Surrogate-model predictions

R32 Ni3Se2(01-12) on Im-3m Cs(100) by ML-r2SCAN+rVV10 → ideal work of separation 1.4 J m⁻²
CuAlO2 (11-20) (R-3m) with a Tc (0001) (P63/mmc) overlayer by ML-r2SCAN+rVV10 (remark: this method failed a lab check: work of separation) → ideal work of separation 1.8 J m⁻²